Learned estimates of DFT results for known or invented materials:

compound  symmetry  case  method  remark  result
As2 Se4 Sr1 Y5  I-4m2  -  ML-r2SCAN+rVV10  -  plasma frequency ω$_{p}$ 3.98 eV
C$_{17}$H$_{12}$N$_{6}$O$_{3}$S$_{2}$  C2/c  -  ML-r2SCAN+rVV10  -  hole effective mass 8.3 mₑ
glassy Ge$_{13}$Te$_{5}$Se$_{82}$  -  -  ML-r2SCAN+rVV10  a learned potential made the glass  ρ 4.29 g/cm^3
Ba3Ag2Au  Cmmm  neutral Au vacancy, Au-rich  ML-DFT-r2SCAN  -  formation energy 1.32 eV
K3Mg3AuSe8  Pc  neutral Se vacancy, Se-rich  ML-r2SCAN+rVV10  -  formation energy 0.38 eV
K2 O10 Sb3 Sc1  P23  -  ML-r2SCAN, quasi-harmonic to first order  -  r²SCAN orientation-averaged coefficient of linear thermal expansion at 300 K 6.9 ppm/°C
Al3 Fe6 Ni9 Zr2  C2/m  -  ML-DFT-r2SCAN  -  formation energy from the elements -0.30 eV/atom
Ni  P6$_{3}$/mmc  dilute-limit Ir incorporation  ML-DFT-r2SCAN  -  E$_{sol}$ relative to the pure solute element 0.10 eV
β-In$_{0.5}$Al$_{0.5}$GaO$_{3}$/β-Ga$_{0.75}$Al$_{1.25}$O$_{3}$ heterojunction on β-Al$_{1.25}$In$_{0.25}$Ga$_{0.5}$O$_{3}$(−201)  -  -  an ML model of a dielectric-dependent hybrid + spin-orbit coupling  this method failed a lab check  VBO (β-Al$_{0.5}$In$_{0.5}$GaO$_{3}$ − β-Al$_{1.25}$Ga$_{0.75}$O$_{3}$) 0.75 eV
LaZnAsSe  R-3m  -  ML-r2SCAN+rVV10  -  CBM effective mass 0.32 mₑ
KPtGa  P4/nmm  neutral K vacancy, K-rich  ML-DFT-r2SCAN  -  formation energy 1.20 eV
Ca1 Ir2 Mg3 Sb4  C2/m  -  ML-DFT-r2SCAN  -  estimated E$_{g}$ 0.00 eV
NZP-type SrZr$_{4}$(PO$_{4}$)$_{6}$  -  Pd$_{\mathrm{Sr}}$  ML-DD-RSH-CAM  further charges may be stable  charge-state transition level (+1/0) referenced to the VBM 2.55 eV
ordered Ga$_{0.2}$Al$_{0.8}$P  Imm2  V$_{\mathrm{Al}}$, in the growth regime where the defect forms most readily  ML-r2SCAN with HSE06 band edges  further charges may be stable  formation energy ΔE$_{f}$ with the Fermi level at the center of the bandgap 3.62 eV
K2Y6TeS2Br18  P3m1  -  ML-DFT-HSE06  -  estimated E$_{g}$ 2.78 eV
Sb5 Te4(1 1 0)  I4/m  -  an ML model of the study of adsorption in HSE06 (starting from r2SCAN's structures)  -  HSE06-calculated hydrogen adsorption energy ΔE_H 0.22 eV